* kesterite Cu₂ZnGeTe₄, Li dopant on a Zn site (Li_Zn): ML-r2SCAN+rVV10 with HSE06 band edges (remark: further charges may be stable) (0/−) acceptor level above the valence band 0.02 eV
* Sc₂(PO₃)₂(PO₄) (#14), vacant P site (Va_P): ML-DD-RSH-CAM (remark: further charges may be stable) (0/−) acceptor level above the valence band 1.65 eV
* CaTi₂O₅ (#55), Al dopant on a Ti site (Al_Ti): ML-r2SCAN with HSE06 band edges (remark: further charges may be stable) (0/−) acceptor level above the valence band 1.05 eV
* AgGaTeS (#24), vacant S site (Va_S): ML-hybrid DFT (HSE06) (remark: further charges may be stable) (0/−) acceptor level above the valence band 1.21 eV